Surrogate-model predictions

monoclinic HfO2, Si_Hf substitutional defect paired with Ni occupying one Hf site at nearest-neighbour distance by surrogate HSE06 (remark: shallow levels aren't counted) → +2/+1 thermodynamic level below the CBM 5.35 eV